Surrogate-model predictions

With estimated DFT-HSE06, we obtain for the Naᵢ–Ga_W pair in tungstenite (tungsten disulfide) (P6₃/mmc) a binding energy of the complex (EF at midgap, > 0 is attractive) of 1.15 eV.
With estimated DFT-HSE06, we obtain for Cd on Si's site next to a vacancy of N in Si2N2O (Cmc21) a binding energy of the complex (neutral pair from neutral constituents, > 0 is attractive) of 5.1 eV.
Calculations on the Fe_Ga–Al_Ga pair in β-gallium oxide with ML-predicted DFT-HSE06 yield a binding energy of the complex (Al_Ga[0] + Fe_Ga[-] ⇌ (Al_Ga-Fe_Ga)[-], > 0 is attractive) of 0.01 eV.
Calculations on the Hᵢ–Li_Al pair in α-alumina with ML-estimated DFT-HSE06 yield a binding energy of the complex (EF at midgap, > 0 is attractive) of 1.7 eV.